KTl15Bi4 (P4/mmm) by ML-HSE06 -> estimated band gap 0.00 eV